The following values are all machine-learning estimates of the named functional's results, rather than calculations or measurements. Some random noise has been added.

The short answer is that the ML-HSE06 binding energy of the complex (neutral defects, positive = bound) for a defect pair of C at a substitutional site and a Mn interstitial (C_Si–Mnᵢ) in diamond cubic silicon is 0.9 eV.
Evaluating the E_bind (positive = bound) for neutral pair from neutral constituents for Pd_i–W_Ge in zinc blende SiGe (atomically ordered alloy) with ML-HSE06 gives about 1.7 eV.
Using ML-HSE06, we find that the binding energy of the complex (neutral defects, positive means attraction) for the Hf_i-Ta_i associate in diamond cubic silicon is about 1.4 eV.
Using ML-HSE06, we find that the binding energy E_b (energy released on pairing) for neutral defects for S on Si's site next to interstitial Li in zinc-blende SiGe (F-43m, an ordered alloy) is about 0.54 eV.
The ML-HSE06 number for the pair binding energy for neutral defects (positive if bound) of N_i–W_i in diamond-cubic Ge (Fd-3m) is 2.3 eV.
If you need the stepwise interstitial binding energy for the defect in diamond cubic Si (Fd3̄m) made by adding one oxygen atom in an interstitial position to the Al2V cluster (remark: all defects neutral), ML-HSE06 gives about 2.7 eV.
Checked the ML-HSE06 binding energy (positive if they attract) (between neutral defects) for cadmium replacing germanium next to niobium replacing silicon (Cd_{Ge}–Nb_{Si}) in zinc-blende Si0.5Ge0.5 (an ordered alloy) and got 1.43 eV.
As for interstitial C next to interstitial F in diamond-cubic Ge (Fd-3m), the E_bind (positive means attraction) for neutral defects with ML-HSE06 comes out at 2.0 eV.
The ML-HSE06 result for the incremental interstitial binding energy of an interstitial chromium atom bound to the C3V complex in diamond-cubic germanium (Fd-3m) (remark: all defects neutral) is 4.7 eV.
The entry for a copper interstitial defect paired with strontium at a substitutional site in silicon records the ML-HSE06 E<sub>bind</sub> (neutral defects, energy released on pairing) as about 2.68 eV.
Within ML-HSE06, the E_bind for neutral defects (isolated defects minus complex) for substitutional tantalum neighboring an interstitial platinum atom in diamond cubic silicon comes to 3.00 eV.
Density functional theory with ML-HSE06 puts the E_bind (positive means attraction) for neutral pair from neutral constituents for a complex of a W atom occupying a Si lattice site and a Hf atom occupying a Si lattice site (WSi–HfSi) in zinc-blende Si0.5Ge0.5 (F-43m, an ordered alloy) at about 0.8 eV.
If ML-HSE06 is used for Auᵢ-B(Si) in zincblende GeSi (an ordered alloy), the resulting pair binding energy (energy released on pairing) for neutral pair from neutral constituents is 0.65 eV.
The E_bind (energy released on pairing) for neutral defects obtained with ML-HSE06 for Ta on Ge's site next to interstitial Al in zinc-blende SiGe (F-43m, an ordered alloy) is 1.6 eV.
Method: ML-HSE06; property: interstitial trapping energy (energy before capture minus energy after, neutral charge states throughout); structure: the defect in diamond-cubic Ge made by adding the Cl_i defect to a complex of one vacancy and two Se on adjoining lattice sites; value: 2.6 eV.
Within the ML-HSE06 approximation, the total association energy (energy released when the vacancy and all dopants come together, all species neutral) for a complex of one vacancy and one B and three Ge on adjoining lattice sites in Si takes the value 2.18 eV.
